ML-r²SCAN predicts that a neutral nitrogen vacancy (V$_{\mathrm{N}}$) in Be$_4$SiN$_4$ [P2/m] (in the nitrogen-rich limit) has a formation enthalpy of 5.35 eV.